Approximate values from a learned model for possibly hypothetical materials (not first-principles results)

At the ML-r2SCAN meta-GGA level, Mg2Cu6As5 [I4/mmm] shows a density of states at the Fermi level of 0.292 per eV per atom.